SnF2 in Pnma, (120) surface, from the bulk band edges by ML-r2SCAN+rVV10 -> ionisation energy 6.32 eV
Cs2NaYBr6 in P2, #3 by ML-r2SCAN+rVV10 -> effective mass of holes 3.4 m0
Sc7Pd3H8 in P6_3mc, #186 by ML-r²SCAN -> bulk modulus B 98 GPa
SrMg5Bi4 in P-3m1 by ML-r2SCAN+rVV10 -> electron effective mass 0.261 m0
Ca3MoO6 in C2/m, #12 by ML-r²SCAN -> modulus of rigidity (G) 55 GPa
ordered Hf1.5Zr0.5FeCo6 in Pmc2_1, #26 by ML-r²SCAN -> formation energy -0.21 eV atom⁻¹
Ag2MgSiSe4 in Pc, #7, (010) surface plane by ML-r²SCAN -> ionisation energy 5.92 eV
Sc2Mn2SnSbTeO13 in P-3, #147 by ML-r2SCAN+U+rVV10 -> bulk modulus B 168 GPa